Properties predicted by machine learning for real and hypothetical materials.

Crystal & Theory & Remark & Electron barrier [eV] \\
\hline
single-layer PtSe₂ in contact with TiN (110) & ML-r2SCAN+rVV10 with HSE06 band edges & this method failed a lab check & 0.8 \\
single-layer Bi₂Se₃ in contact with Bi (011̄2) & ML-r2SCAN+rVV10 with HSE06 band edges & this method failed a lab check & -0.8 \\
single-layer WSi₂N₄ in contact with Ga (010) & ML-r2SCAN+rVV10 with HSE06 band edges & this method failed a lab check & 1.4 \\
monolayer WSi2N4 on Ag(100) & ML-r2SCAN+rVV10 with HSE06 band edges & this method failed a lab check & 0.6 \\
monolayer WSSe (S side down) on Cu3Au(111) & ML-r2SCAN+rVV10 with HSE06 band edges & this method failed a lab check & 0.5 \\
monolayer ZrSe2 on CuZn(110) & ML-r2SCAN+rVV10 with HSE06 band edges & this method failed a lab check & 0.2 \\
single-layer TiS₃ in contact with 1T-TaS₂ & ML-r2SCAN+rVV10 with HSE06 band edges & this method failed a lab check & 0.6 \\
monolayer SnSe on TiSe2 & ML-r2SCAN+rVV10 with HSE06 band edges & this method failed a lab check & 1.5 \\
monolayer TiS3 on Mo(110) & ML-r2SCAN+rVV10 with HSE06 band edges & this method failed a lab check & -0.1 \\
single-layer WSe₂ in contact with Pt (100) & ML-r2SCAN+rVV10 with HSE06 band edges & this method failed a lab check & 1.1 \\
single-layer h-BN in contact with ZrSiSe & ML-r2SCAN+rVV10 with HSE06 band edges & this method failed a lab check & 3.8 \\
single-layer ZrSe₂ in contact with As (0001) & ML-r2SCAN+rVV10 with HSE06 band edges & this method failed a lab check & 0.2 \\